Compound  Space group  System  Method  Remark  Result
Cu2BeGeS4  I-42m  Ge vacancy, in the growth that favours it most  ML-r2SCAN with HSE06 band edges  further charges may be stable  formation energy with Fermi level in mid gap 3.37 eV
Li11TiBi5  P1  interstitial Zn  an ML model of the study of a defect (r2SCAN+rVV10, against HSE06's band edges)  further charges may be stable  defect's formation energy in mid-gap, under the growth that favours it 1.37 eV
Gd3Y2Zr2NbO14  Fdd2  F on O's site, in the growth that favours it most  ML-r2SCAN with HSE06 band edges  further charges may be stable  formation energy with Fermi level in mid gap -0.94 eV
AsDyO<sub>6</sub>Sr<sub>2</sub>  P2<sub>1</sub>/c  Dy<sub>Sr</sub>, growth conditions giving the lowest defect formation energy  ML-r2SCAN with HSE06 band edges  further charges may be stable  formation energy with Fermi level in mid gap 0.75 eV
Ga<sub>4</sub>O<sub>8</sub>Ti  C2/m  H<sub>i</sub>, growth conditions giving the lowest defect formation energy  ML-r2SCAN with HSE06 band edges  further charges may be stable  formation energy with Fermi level in mid gap -0.44 eV
PtGeSe  Pca21  N on Se's site, in the growth that favours it most  ML-r2SCAN with HSE06 band edges  further charges may be stable  formation energy with Fermi level in mid gap 3.99 eV
As<sub>2</sub>Be<sub>2</sub>SiTe  I-4m2  Be<sub>Te</sub>, growth conditions giving the lowest defect formation energy  ML-r2SCAN+rVV10 with HSE06 band edges  further charges may be stable  formation energy with Fermi level in mid gap 3.19 eV
Ag<sub>2</sub>GeS<sub>4</sub>Sn  Pmn2<sub>1</sub>  H<sub>i</sub>, growth conditions giving the lowest defect formation energy  ML-r2SCAN with HSE06 band edges  further charges may be stable  formation energy with Fermi level in mid gap 1.41 eV
F<sub>2</sub>HNa  Pccn  Na<sub>i</sub>, growth conditions giving the lowest defect formation energy  ML-r2SCAN with HSE06 band edges  further charges may be stable  formation energy with Fermi level in mid gap 0.58 eV
BiTaO4  Pnna  Zn on Bi's site  an ML model of the study of a defect (r2SCAN, against HSE06's band edges)  further charges may be stable  defect's formation energy in mid-gap, under the growth that favours it 1.05 eV
In<sub>3</sub>LaSb<sub>4</sub>  P-43m  B<sub>i</sub>  an ML model of the study of a defect (r2SCAN+rVV10, against HSE06's band edges)  further charges may be stable  defect's formation energy in mid-gap, under the growth that favours it 3.57 eV
Al<sub>3</sub>As<sub>4</sub>Ga  P-43m  Va<sub>Ga</sub>, growth conditions giving the lowest defect formation energy  ML-r2SCAN+rVV10 with HSE06 band edges  further charges may be stable  formation energy with Fermi level in mid gap 2.99 eV
AsPSiSr  I2<sub>1</sub>2<sub>1</sub>2<sub>1</sub>  Sr<sub>Si</sub>, growth conditions giving the lowest defect formation energy  ML-r2SCAN with HSE06 band edges  further charges may be stable  formation energy with Fermi level in mid gap 2.96 eV
In2GeSe  I-42d  B on Ge's site, in the growth that favours it most  ML-r2SCAN+rVV10 with HSE06 band edges  further charges may be stable  formation energy with Fermi level in mid gap 1.72 eV
Ag<sub>2</sub>BF<sub>6</sub>  Pm  Va<sub>Ag</sub>, growth conditions giving the lowest defect formation energy  ML-r2SCAN with HSE06 band edges  further charges may be stable  formation energy with Fermi level in mid gap 0.63 eV
Cu<sub>3</sub>GaIn<sub>2</sub>Se<sub>6</sub>  C2  Cr<sub>Cu</sub>, growth conditions giving the lowest defect formation energy  ML-r2SCAN with HSE06 band edges  further charges may be stable  formation energy with Fermi level in mid gap 1.06 eV